compound	space group	system	method	remark	result
triclinic O₈Ta₂ZnZr	P1̄	tantalum-on-zinc antisite defect (Ta_Zn)	ML-DD-RSH-CAM	further charges may be stable	transition level ε(0/1-) measured from the VBM 5.4 eV
interface between Rh(111) and Zr-terminated CaZrO₃(010)	-	-	ML-r2SCAN+rVV10	this method failed a lab check	work of separation 1.7 J/m^2
cubic BAs(100)/tetragonal BaTiO₃(110) heterostructure	-	-	ML-r2SCAN+rVV10 with HSE06 band edges	-	barrier height for holes going from BAs to BaTiO₃ 3.3 eV
hexagonal B₄ScTi	P6/mmm	-	ML-r2SCAN meta-GGA	-	electron-phonon resistivity at 300 K 7 μΩ·cm
rhombohedral HfTa₂W₄	R3	(011̄2) surface plane	ML-r2SCAN meta-GGA	-	workfunction 4.1 eV
tetragonal F₆ORa₄	P4̄2m	(212) surface plane	ML-r2SCAN meta-GGA	-	surface formation energy 0.4 J/m^2
In0.3125Ga0.6875As0.5625P0.4375/In0.9375Ga0.0625P on GaAs(001)	-	-	ML-HSE06 + spin-orbit coupling	this method failed a lab check	barrier height for electrons going from In₀.₃₁₂₅Ga₀.₆₈₇₅As₀.₅₆₂₅P₀.₄₃₇₅ to In₀.₉₃₇₅Ga₀.₀₆₂₅P -0.1 eV
ICO4	I41/a	-	ML-r2SCAN+rVV10	-	ΔEf -0.7 eV/atom
IrSn₂/InGaAs₂(001) interface	-	-	ML-r2SCAN with HSE06 band edges	this method failed a lab check	electron injection barrier 0.0 eV
cubic MgSe	Pa3̄	-	ML-r2SCAN+rVV10	-	valence-band hole effective mass 1.1 m_e
monoclinic DyF₅LiNa	C2/c	-	ML-r2SCAN meta-GGA	-	effective mass of electrons 0.6 m_e
amorphous Si₄₀S₃₈As₁₈Sb₄	-	-	ML-r2SCAN with HSE06's shift	a learned potential made the glass; this method failed a lab check	predicted band gap energy by the Tauc method 1.8 eV
Re2SeS3	P-6m2	neutral Re vacancy, Re-rich	ML-r2SCAN+rVV10	-	defect formation energy 4.9 eV
monoclinic BrF₃O₄Sb₄	P2₁/m	(001) surface plane	ML-r2SCAN+rVV10	-	ionization energy 6.7 eV
hexagonal AsC₇NbTi₂	P6₃mc	-	ML-r2SCAN meta-GGA	-	ΔEf -0.2 eV/atom
amorphous Fe₄₇Co₃₈Mg₁₅	-	-	ML-r2SCAN meta-GGA	a learned potential made the glass	density 6.9 g/cm^3
tetragonal ordered InSb₀.₅P₀.₅	I4̄2d	(110) surface plane	ML-r2SCAN+rVV10	-	ionization energy 5.0 eV
Hg2P2Se6	C2/c	-	ML-HSE06 hybrid DFT	-	predicted VBM–CBM gap 1.9 eV
monoclinic Na₃O₂Pd₃S₄	C2	-	ML-r2SCAN+rVV10, quasi-harmonic to first order	-	direction-averaged linear expansion coefficient αL(300 K) computed with the r2SCAN functional 16 ppm/K
Cu(100)/monolayer ZrSe₂ contact	-	-	ML-r2SCAN+rVV10 with HSE06 band edges	this method failed a lab check	electron injection barrier 0.2 eV
PbFCl-type FLaS	-	-	ML-r2SCAN+rVV10	-	average LTC at 300 K excluding isotope scattering, from r2SCAN Boltzmann transport calculations 5 W/(m K)
rhombohedral B₁₅In₂K₇O₃₀Sr	R32	-	ML-r2SCAN meta-GGA	-	effective mass of electrons 0.7 m_e
Ti4ONb	P2/m	(011) surface	ML-r2SCAN meta-GGA	-	workfunction 3.6 eV
In(101) on C(111) (diamond structure)	-	-	ML-r2SCAN+rVV10 with HSE06 band edges	-	electron injection barrier 3.8 eV